Machine-learning estimates for real and hypothetical materials (not calculations).

Task: estimate the ML-r²SCAN result for Sr3Ta5Mo4Ir4Au4 (No. 139).
Answer: solar absorptance at zero transmittance 46.6 %